Estimated by a model fitted to DFT

h-BN, nearest-neighbour pair of a single Ti atom replacing B and the H_i defect by surrogate HSE06 → binding energy (positive if they attract) (Ti_B(0) + H_i(+1) → Ti_B–H_i(+1)) 1.29 eV
α-quartz SiO2, Sr at a site normally held by Si adjacent to the P-on-O substitution by ML-predicted HSE06 (remark: shallow levels aren't counted) → 0/-1 level below the conduction band minimum 3.95 eV
wurtzite GaN, nearest-neighbor pair of zinc replacing a gallium atom and a Nb_Ga substitution by ML-predicted HSE06 → binding energy (positive if they attract) (Nb_Ga(+2) + Zn_Ga(-1) → Nb_Ga–Zn_Ga(+1)) 1.1 eV
rock-salt MgO, first-neighbour pair formed by one S atom in place of a host O atom and a single Mg vacancy by estimated HSE06 → neutral binding energy 3.45 eV
rutile TiO2 (space group P42/mnm), substitutional C on the Ti sublattice next to C at a Ti site by surrogate HSE06 → energy gain upon C_Ti(-2) + C_Ti(-2) → C_Ti–C_Ti(-4) 1.14 eV
zinc-blende GaP, 1NN complex of Ni at an interstitial site with Mn substituting for Ga by ML-estimated HSE06 → pair binding energy at total charge +1 0.7 eV
2H-WS2 (space group P63/mmc), Mn_i interstitial beside Re at a W site by surrogate HSE06 → binding energy in the neutral charge state 0.79 eV
germanium, nearest-neighbour pair of the Ge vacancy and the Zn-on-Ge substitution by ML-predicted HSE06 (remark: shallow levels aren't counted) → position of the -2/-3 level above the VBM 0.64 eV
orthorhombic Si2N2O, Te atom at an interstitial site [0] by estimated HSE06 → migration barrier 0.73 eV
wurtzite ZnO, nearest-neighbor pair of substitutional Y on the Zn sublattice and N replacing an O atom by surrogate HSE06 → binding energy of the neutral pair 1.81 eV
zinc-blende ZnTe, Be_Zn-Na_Zn pair by ML-HSE06 → binding energy (positive if they attract) (Fermi level at the valence band's top) 0.16 eV
monoclinic HfO2, extra, interstitial F atom paired with interstitial N by estimated HSE06 → reaction energy gain for F_i(0) + N_i(+2) → F_i–N_i(+2) 1.42 eV
zinc-blende InP, nearest-neighbour pair of Zr substituting for In and Si substituting for In by ML-estimated HSE06 → binding energy evaluated at mid-gap -0.28 eV
monoclinic ZrO2 (space group P21/c), As_O substitution next to substitutional indium on the zirconium sublattice by ML-predicted HSE06 → pair binding energy at total charge +2 1.36 eV
InGaZnO4 (space group P2/m), P at a site normally held by O in the first coordination shell of the Re_In substitutional defect, an ordered alloy by ML-predicted HSE06 → binding energy for E_F pinned at the conduction band's bottom 0.96 eV
bixbyite Y2O3, Mn_Y-V_Y pair with charge -2 by estimated r2SCAN → diffusion barrier 2.51 eV
ZrN (space group Fm-3m), Al_N + V_N complex, rock-salt by ML-predicted r2SCAN → rate-limiting migration barrier 4.04 eV
diamond (C), nearest-neighbor pair of a F_i interstitial and Zn on the C site by estimated HSE06 → complex binding energy, Zn_C(0) + F_i(-1) → Zn_C–F_i(-1) 2.03 eV
alpha-SnO (space group P4/nmm), F on O's site next to interstitial Cu by ML-HSE06 → binding energy for F_O(+1) + Cu_i(+1) → F_O–Cu_i(+2) -0.19 eV
Al2O3, C in interstitial configuration with charge +2, corundum by ML-HSE06 → long-range migration barrier 2.94 eV
wurtzite AlN (space group P63mc), Cl substituting for N next to a V_Al vacancy by estimated HSE06 (remark: shallow levels aren't counted) → location of ε(+1/0) above the valence band edge 1.59 eV
rutile GeO2 (space group P42/mnm), nearest-neighbor pair of a Se_O substitution and silver substituting for germanium by ML-HSE06 (remark: shallow levels aren't counted) → ε(-1/-2) measured down from the conduction band edge 1.44 eV
BeO (space group P63mc), Zr migration by the vacancy mechanism, wurtzite, on Be's site, paired with a vacancy of Be, charge 0 by ML-estimated r2SCAN → energy barrier for diffusion (excluding formation) 2.45 eV
β-Si3N4 (space group P63/m), one La atom in place of a host Si atom paired with the Sc_Si substitutional defect at nearest-neighbour distance by ML-HSE06 → binding energy (positive if they attract) (La_Si(+1) + Sc_Si(0) → La_Si–Sc_Si(+1)) 0.73 eV